Surrogate-model predictions

Within ML-predicted r²SCAN+rVV10, NaCl-type GdSb(100) grown on cubic RuAl(100) is found to have a work of separation of 3.2 J/m².
hexagonal TaB$_2$(10-11) grown on hexagonal BN(0001) was studied in ML-predicted r²SCAN+rVV10 (remark: this method failed a lab check: work of separation), where its work of separation equals 0.3 J/m².
α-Al(111) grown on rhombohedral KLaO$_2$(0001) was studied in ML-predicted r²SCAN+rVV10 (remark: this method failed a lab check: work of separation), where its work of separation equals 0.3 J/m².
Within ML-predicted r²SCAN+rVV10, P63/mmc AuSn(0001) on Pm-3m ScPt3(111) is found to have a work of separation of 2.6 J/m².
hexagonal MgB$_2$(0001) grown on cubic NiAl(111) was studied in ML-predicted r²SCAN+rVV10, where its work of separation equals 4.1 J/m².
α-Ta(110) grown on tetragonal MoO$_2$(101) was studied in ML-predicted r²SCAN+rVV10, where its work of separation equals 4.1 J/m².
Within ML-predicted r²SCAN+rVV10, rhombohedral CaCN$_2$(01-12) grown on rhombohedral LaAlO$_3$(11-20) is found to have a work of separation of 1.1 J/m².
hexagonal Ta$_2$GaC(0001) grown on face-centered cubic Pb(100) was studied in ML-predicted r²SCAN+rVV10, where its work of separation equals 2.6 J/m².